Approximate values from a learned model (not first-principles results)

Crystal, Space group, Functional, Shear modulus [GPa]
LaOY, I-43m, ML-DFT (r2SCAN), 24